Surrogate-model predictions

Within ML-estimated r²SCAN+rVV10, Au (001)/FeSi-type RhSi (110) (remark: this method has passed no lab check, and failed one on pairs that react) is found to have a work of separation of 2.54 J/m².